Machine-learning estimates, not calculations

{"formula": "θ-Al2O3", "case": "migration of the Fe interstitial, +2 charge state", "xc": "estimated DFT (r2SCAN)", "migration barrier [eV]": 0.55}
{"formula": "GaN", "case": "migration of the Ta interstitial, +5 charge state", "xc": "ML-estimated hybrid DFT (HSE06)", "migration barrier [eV]": 1.89}
{"formula": "AlN", "case": "migration of the P interstitial, +3 charge state", "xc": "estimated DFT (r2SCAN)", "migration barrier [eV]": 1.56}
{"formula": "fluorite-type CaF2", "case": "diffusion of Ca-site Ge via Ca vacancies, -2 charge state", "xc": "ML-estimated DFT (r2SCAN)", "migration barrier [eV]": 1.7}
{"formula": "tetragonal ZrO2", "case": "migration of the Mo interstitial, +1 charge state", "xc": "estimated DFT (r2SCAN)", "migration barrier [eV]": 1.8}
{"formula": "tetragonal SnO", "case": "migration of the Re interstitial, +3 charge state", "xc": "ML-DFT (r2SCAN)", "migration barrier [eV]": 1.34}
{"formula": "rutile GeO2", "case": "migration of the Ca interstitial, +2 charge state", "xc": "estimated DFT (r2SCAN)", "migration barrier [eV]": 0.39}
{"formula": "HfO2", "sg": "P21/c", "case": "W migration by the interstitial mechanism, monoclinic, charge +6", "xc": "ML-estimated DFT (r2SCAN)", "migration barrier [eV]": 2.37}
{"formula": "Y3Al5O12", "sg": "Ia-3d", "case": "Sn migration by the interstitial mechanism, garnet, charge +4", "xc": "ML-predicted DFT (r2SCAN)", "migration barrier [eV]": 1.68}
{"formula": "rhombohedral YOF", "case": "migration of the S interstitial, -2 charge state", "xc": "estimated DFT (r2SCAN)", "migration barrier [eV]": 1.87}
{"formula": "GaAs", "case": "migration of the S interstitial, +2 charge state", "xc": "surrogate DFT (r2SCAN)", "migration barrier [eV]": 1.25}
{"formula": "CdTe", "case": "migration of the Au interstitial, -1 charge state", "xc": "ML-estimated DFT (r2SCAN)", "migration barrier [eV]": 0.76}